Surrogate-model predictions

Task: estimate the estimated r2SCAN+rVV10 result for P$\bar{3}$m1 Ti$_{2}$O (01$\bar{1}$1) on an I4$_{1}$/amd Sn (100) substrate.
Answer: interface separation energy 2.1 J m⁻²

Q: What does estimated r2SCAN+rVV10 give for Fm$\bar{3}$m Co$_{2}$MnAl (100) on a P4/nmm BiOF (001) substrate (remark: this method failed a lab check: work of separation)?
A: The interface separation energy is 1.4 J m⁻².

Task: estimate the estimated r2SCAN+rVV10 result for P-62m Yb3Si5(10-11) on P63mc CdS(11-20) (remark: this method failed a lab check: work of separation).
Answer: interface separation energy 1.3 J m⁻²

Q: What does estimated r2SCAN+rVV10 give for P$\bar{6}$2m Pt$_{2}$Ge (11$\bar{2}$1) on a Pm$\bar{3}$m Sc$_{3}$InN (110) substrate?
A: The interface separation energy is 3.3 J m⁻².

Task: estimate the estimated r2SCAN+rVV10 result for Fm$\bar{3}$m Ni (100) on a P2$_{1}$3 ZrOS (110) substrate (remark: this method failed a lab check: work of separation).
Answer: interface separation energy 2.3 J m⁻²

Task: estimate the estimated r2SCAN+rVV10 result for P42/mnm MgF2(110) on F-43m BN(110).
Answer: interface separation energy 0.6 J m⁻²

Q: What does estimated r2SCAN+rVV10 give for Fd$\bar{3}$m ScNi$_{2}$ (111) on a P4/mbm V$_{3}$B$_{2}$ (100) substrate?
A: The interface separation energy is 4.9 J m⁻².

Task: estimate the estimated r2SCAN+rVV10 result for Cmcm BaCu4S3(010) on P-3m1 MgBr2(0001).
Answer: interface separation energy 0.3 J m⁻²